ML-DFT (r2SCAN) predicts that Gd3O4I in P4/mmm has a bulk modulus of 61 GPa.
ML-r2SCAN with HSE06 band edges predicts that a vacancy on the Sr sublattice in SrMnPtO6 in P312 (remark: further charges may be stable) has a transition level above valence band (+1/0) of 0.52 eV.